These calculated values have been blurred a little, so none is exact.

Density functional theory with approximate HSE06 puts the (2-/3-) charge transition level below the CBM for a vacancy neighboring a vacancy in diamond-cubic germanium at about 0.43 eV.
For Li on Ga's site next to S on O's site in β-Ga2O3 (C2/m), the lowest total energy found for defects 4.29 Å apart minus that of the nearest pair in the -2 charge state at the approximate r2SCAN level of theory is 0.28 eV.
The table lists the approximate HSE06 metastable (2-/3-) charge transition level below the CBM for a Ge dopant on a Zr site neighboring a Ga dopant on a Zr site in baddeleyite (zirconium(IV) oxide) as about 1.74 eV.
Approximate dielectric-dependent hybrid with spin–orbit coupling puts the electron barrier from β-Al<sub>1.25</sub>In<sub>0.5</sub>Ga<sub>0.25</sub>O<sub>3</sub> into β-Al<sub>1.5</sub>In<sub>0.25</sub>Ga<sub>0.25</sub>O<sub>3</sub> for the β-Al<sub>1.25</sub>In<sub>0.5</sub>Ga<sub>0.25</sub>O<sub>3</sub>/β-Al<sub>1.5</sub>In<sub>0.25</sub>Ga<sub>0.25</sub>O<sub>3</sub> interface, strained to β-Ga<sub>2</sub>O<sub>3</sub> (001) at about 0.17 eV.
Note on Al<sub>2</sub>O<sub>3</sub>(0001) [R-3c] covered by MgB<sub>2</sub>(0001) [P6/mmm] (remark: this method failed a lab check: work of separation): work of interfacial separation with approximate r2SCAN+rVV10 is about 1.30 J/m2.
Approximate HSE06 2D migration barrier in the (0 0 1) plane for interstitial Ta (Ta<sub>i</sub>) diffusion in hexagonal lanthanum sesquioxide (P-3m1, charge state +5): about 1.65 eV.
Density functional theory with approximate HSE06 puts the binding energy of the complex (neutral pair from neutral constituents, > 0 is attractive) for B on Si's site next to Ge on Si's site in α-quartz SiO2 (P3221) at about 0.00 eV.
According to approximate HSE06, the bulk-to-interface segregation energy ΔE<sub>seg</sub> (InP bulk reference) for the In<sub>0.5</sub>Ga<sub>0.5</sub>As/InP(001) heterojunction with an interfacial F interstitial (1.43 × 10¹⁴ atoms per square centimeter) equals -0.08 eV.
The hole barrier from SnSe<sub>2</sub> into GaS that approximate r2SCAN+rVV10 with HSE06 band edges assigns to GaS/SnSe<sub>2</sub> bilayer (remark: this method failed a lab check: barrier for holes) is about 0.40 eV.
For the (0/-) charge transition level above the VBM for a Ti dopant on an Al site neighboring a Si dopant on an Al site in alpha-aluminum(III) oxide (R-3c), the approximate PBE0 value is about 7.40 eV.
With exchange and correlation described by approximate r2SCAN, the segregation energy per point defect for a Σ11(113) grain boundary in Co with B in hole 1 and B for its roomy atom is -1.1 eV.
The approximate r2SCAN prediction for the Gibbs energy of GB segregation of the Co host with Mg solute at T = 400 K is -0.8 eV.
Based on approximate HSE06, the metastable (5+/4+) charge transition level above the VBM for Li in an interstitial position neighboring a S dopant on an O site in baddeleyite-type hafnium(IV) oxide (remark: S_O–Li_i(+5) may not be converged; a level of S_O–Li_i may be missing) is estimated at about 2.08 eV.
The Gibbs energy of GB segregation obtained with approximate r2SCAN for In in Al at 700 K is -0.4 eV.
At the approximate HSE06 level, the metastable (0/-) charge transition level above the VBM for a Si interstitial neighboring a substitutional Au impurity in elemental silicon-I (remark: Au_Si–Si_i(0) has rearranged away from the named sites) is 1.2 eV.
In approximate r2SCAN, the 2D migration barrier in the (0 0 1) plane associated with diffusion of the Ti<sub>Zn</sub>-V<sub>Zn</sub> complex in wurtzite zinc monoxide (P6<sub>3</sub>mc, charge state 0) is 1.29 eV.
Based on approximate HSE06 with spin–orbit coupling, the hole barrier from In<sub>0.3125</sub>Ga<sub>0.6875</sub>As into Al<sub>0.9375</sub>Ga<sub>0.0625</sub>As for the In<sub>0.3125</sub>Ga<sub>0.6875</sub>As/Al<sub>0.9375</sub>Ga<sub>0.0625</sub>As interface, strained to GaAs (001) is estimated at 0.7 eV.
